Estimates, from a fitted model

Columns: ML-estimated energy gap [eV]; ML-estimated ε_0; ML-estimated volume per atom [Å³]
Hf0.7O2Ti0.3 (P42/nmc, no. 137) 3.63, 34, 11.16
Zr0.98Hf0.02S2 1.81, 30, 22.5
Pb0.4Sn0.6Se 0.20, 230, 27.7
GaSb4Se8 1.08, 59, 27.1
Ga1.5In0.5Se2S 2.46, 10, 24.9
NaSb(SO4)2 4.60, 13, 13.61
HoGa3Sn2O8 3.29, 15, 14.82
Bi0.6Sb1.4Te1.36Se1.64 0.27, 150, 29.7